Estimated by a model fitted to DFT

* o-hafnium oxide [Pca21], complex of interstitial Ni and Hf-site Mg: ML-estimated DFT-HSE06 (remark: shallow levels aren't counted) (−/0) acceptor level above the valence band 2.88 eV